Machine-learning estimates, not calculations

1. β-Si3N4 (space group P63/m), Mg on Si's site next to Sc on Si's site: estimated DFT-HSE06 (remark: shallow levels aren't counted) transition level above valence band (-1/-2) 1.36 eV
2. corundum (Al₂O₃), Mn–S complex (Mn_Al–S_O): estimated DFT-HSE06 (remark: shallow levels aren't counted) transition level above valence band (+1/0) 2.37 eV
3. cubic diamond (C), Si–Zn complex (Si_C–Zn_C): ML-DFT-HSE06 (remark: shallow levels aren't counted) transition level above valence band (+1/0) 0.11 eV
4. polar orthorhombic HfO₂ (space group #29), Sc–F complex (Sc_Hf–Fᵢ): surrogate DFT-HSE06 binding energy (positive if they attract) (Sc_Hf(0) + F_i(0) → Sc_Hf–F_i(0)) 0.97 eV
5. zinc-blende Si₀.₅Ge₀.₅, B–Pd complex (B_Si–Pd_Ge), ordered alloy: ML-predicted DFT-HSE06 binding energy (positive if they attract) (between neutral defects) 0.6 eV
6. wurtzite GaN (space group P63mc), Se on N's site next to Sn on Ga's site: estimated DFT-HSE06 binding energy (positive if they attract) (between neutral defects) -0.79 eV
7. beta-Ga₂O₃, In–Te complex (In_Ga–Te_O): surrogate DFT-HSE06 (remark: shallow levels aren't counted) transition level below conduction band (+2/0) 2.56 eV
8. 4H-SiC (space group P63mc), Zn on Si's site next to interstitial H: ML-DFT-HSE06 binding energy (positive if they attract) (Zn_Si(-2) + H_i(+1) → Zn_Si–H_i(-1)) 2.33 eV